Machine-learning estimates, not calculations

{"formula": "P63/mcm Sc5Ge3(10-10) on F-43m ErAuSn(110)", "xc": "ML-estimated r²SCAN+rVV10", "remark": "this method failed a lab check: work of separation", "W_sep [J m-2]": 2.5}
{"formula": "orthorhombic ruthenium diboride (001) on an orthorhombic Hf3AlN(001) substrate", "xc": "ML-estimated r²SCAN+rVV10", "W_sep [J m-2]": 4}
{"formula": "Pm-3m YZn(110) on R-3c Al2O3(01-12)", "xc": "ML-estimated r²SCAN+rVV10", "remark": "this method failed a lab check: work of separation", "W_sep [J m-2]": 1.5}
{"formula": "β-WP2(010) on a CrB-type tantalum monoboride (010) substrate", "xc": "ML-estimated r²SCAN+rVV10", "W_sep [J m-2]": 3.9}
{"formula": "Fm-3m DyH2(111) on Im-3m Mo(100)", "xc": "ML-estimated r²SCAN+rVV10", "W_sep [J m-2]": 2.8}
{"formula": "B2 PrMg(100) on a rock-salt sodium hydride (100) substrate", "xc": "ML-estimated r²SCAN+rVV10", "remark": "this method failed a lab check: work of separation", "W_sep [J m-2]": 0.5}
{"formula": "B2 VTc(111) on an orthorhombic Cu3Sn(021) substrate", "xc": "ML-estimated r²SCAN+rVV10", "W_sep [J m-2]": 3.7}
{"formula": "fcc rhodium(111) on a rock-salt terbium monotelluride (100) substrate", "xc": "ML-estimated r²SCAN+rVV10", "W_sep [J m-2]": 2.8}
{"formula": "P21/c MoO2(010) on Im-3m Li(110)", "xc": "ML-estimated r²SCAN+rVV10", "W_sep [J m-2]": 2.4}
{"formula": "copper(001) on top of cubic perovskite-structured SrVO3(110)", "xc": "ML-estimated r²SCAN+rVV10", "remark": "this method has passed no lab check, and failed one on pairs that react", "W_sep [J m-2]": 1.2}
{"formula": "trigonal magnesium iodide (0001) on a hexagonal lithium phosphide (10-10) substrate", "xc": "ML-estimated r²SCAN+rVV10", "W_sep [J m-2]": 0.2}
{"formula": "monoclinic titanium monoxide (20-1) on a tetragonal KGa3(112) substrate", "xc": "ML-estimated r²SCAN+rVV10", "remark": "this method failed a lab check: work of separation", "W_sep [J m-2]": 1.6}
{"formula": "bcc potassium(110) on a hexagonal zirconium(10-10) substrate", "xc": "ML-estimated r²SCAN+rVV10", "W_sep [J m-2]": 0.9}
{"formula": "rhombohedral KYS2(10-14) on a hexagonal BaAgP(0001) substrate", "xc": "ML-estimated r²SCAN+rVV10", "W_sep [J m-2]": 0.6}
{"formula": "tetragonal CoPt(001) on an orthorhombic AlGaN2(010) [wurtzite (10-10)] substrate", "xc": "ML-estimated r²SCAN+rVV10", "remark": "this method failed a lab check: work of separation", "W_sep [J m-2]": 2.8}
{"formula": "CsCl-type NdCd(110) on a C15 YPt2(110) substrate", "xc": "ML-estimated r²SCAN+rVV10", "W_sep [J m-2]": 3.1}